Output of a DFT surrogate for known or invented materials (not first-principles results).

Li10La3Cu3S15 (P6422)
functional: ML-r2SCAN
density of states at the Fermi level: 0.372 per eV per atom

Ca8Ir2Al (Cm)
functional: ML-r2SCAN
density of states at the Fermi level: 0.609 per eV per atom

VFe6In5 (C2/m)
functional: ML-r2SCAN
density of states at the Fermi level: 0.530 per eV per atom

SrCaPdBa (F-43m)
functional: ML-r2SCAN
density of states at the Fermi level: 0.427 per eV per atom

TcFe3Pd12 (P4/mmm)
functional: ML-r2SCAN
density of states at the Fermi level: 0.584 per eV per atom

Ba5PdSn2B (R-3m)
functional: ML-r2SCAN
density of states at the Fermi level: 0.523 per eV per atom

Ba2AgZn4Sn3 (P-4m2)
functional: ML-r2SCAN
density of states at the Fermi level: 0.332 per eV per atom

Y27Fe7AgS11 (P2/m)
functional: ML-r2SCAN
density of states at the Fermi level: 0.471 per eV per atom

Ba2Cu3Ge4Mo3AsC2 (P3m1)
functional: ML-r2SCAN
density of states at the Fermi level: 0.306 per eV per atom

Nb4GaSe2Te (P2/m)
functional: ML-r2SCAN+rVV10
density of states at the Fermi level: 0.479 per eV per atom

V2Pd3Pt (P-62c)
functional: ML-r2SCAN
density of states at the Fermi level: 0.80 per eV per atom

GaCoMo2Os6PdRu (F-43m)
functional: ML-r2SCAN
density of states at the Fermi level: 0.627 per eV per atom

Ca3Al12Co6Cu4Ni2 (P3m1)
functional: ML-r2SCAN
density of states at the Fermi level: 0.380 per eV per atom

Mg7In12 (P-1)
functional: ML-r2SCAN
density of states at the Fermi level: 0.380 per eV per atom

ZrRh6Au6 (P6/mmm)
functional: ML-r2SCAN
density of states at the Fermi level: 0.79 per eV per atom

Y3ZrAl4Au4 (Imm2)
functional: ML-r2SCAN
density of states at the Fermi level: 0.398 per eV per atom

Hf5Ga2Mo3C5 (R-3m)
functional: ML-r2SCAN
density of states at the Fermi level: 0.300 per eV per atom

Ba2ZnTa2 (Cmc21)
functional: ML-r2SCAN
density of states at the Fermi level: 0.78 per eV per atom

ZrZnGaAl (Pmmm)
functional: ML-r2SCAN
density of states at the Fermi level: 0.234 per eV per atom

Nb8IrCu3 (P4/mmm)
functional: ML-r2SCAN
density of states at the Fermi level: 0.80 per eV per atom

SrNi4Sn (Pbam)
functional: ML-r2SCAN
density of states at the Fermi level: 0.75 per eV per atom

TaRh5Ge6 (Immm)
functional: ML-r2SCAN
density of states at the Fermi level: 0.340 per eV per atom

Ca16Ge3As4P3 (P-1)
functional: ML-r2SCAN+rVV10
density of states at the Fermi level: 0.186 per eV per atom

MgErCu3 (Cmcm)
functional: ML-r2SCAN
density of states at the Fermi level: 0.485 per eV per atom